None of the values below was calculated or measured; each is a machine-learned estimate of what the named method would yield. Some random noise has been added.

Note on the Sr(001)/CrB-type YSi(010) junction incorporating 2.4 atoms of F per square nanometre (remark: not checked against measurements): relaxed adhesion energy (work per area to split the interface, minimized over which surface keeps the impurity) with estimated r2SCAN is 0.98 J/m2.
The value we adopt for the estimated r2SCAN relaxed work of separation of the Ni(111)/SnO2(100) (rutile structure) interface with Mg at 13.2 atoms per nm² (remark: not checked against measurements) is 2.5 J/m².
The estimated HSE06 value of the pairwise binding energy for the 1NN complex of P occupying one Mo site with Si occupying one Mo site in monolayer MoTe2 (remark: all defects neutral) is 0.6 eV.
Estimated HSE06 pair binding energy (energy of the isolated neutral defects minus that of the neutral pair) for an interstitial Mo atom directly beside substitutional H on the O site in hexagonal La2O3: 3.3 eV.
Density functional theory with estimated HSE06 puts the defect binding energy (pair and separate parts all uncharged, positive means bound) for SrTiO3 containing Si occupying one O site and the Re_Ti substitutional defect as nearest neighbours at 0.16 eV.
The estimated HSE06 number for the binding energy (drop in energy from two distant neutral defects to one neutral pair) of the 1NN complex of a single Ca atom replacing Ge with one C atom in an interstitial position in SiGe, ordered as zinc blende (the real alloy is random) is 2.1 eV.
Applied to germanium containing a single Ta interstitial attached to the Zn4V cluster, estimated HSE06 gives the incremental binding energy (separate cluster and interstitial minus the combined complex, all neutral) as 2.3 eV.
We consider the HfGe2/Si(110) interface with substitutional Bi on the Si site (remark: an idealized interface), for which the estimated r2SCAN best-site segregation energy (interface minus semiconductor interior) is about -1.4 eV.
Based on estimated r2SCAN, the interface segregation energy (lowest-energy interface site minus semiconductor bulk site) for one O atom in an interstitial position located at the Si(110)/In boundary (remark: an idealized interface) is estimated at -0.8 eV.
For the bulk-to-interface transfer energy (dopant energy at the best interface site minus that in the semiconductor) for a substitutional As atom placed at the Li-on-Ge(111) interface (remark: an idealized interface), the estimated r2SCAN value is about -1.09 eV.
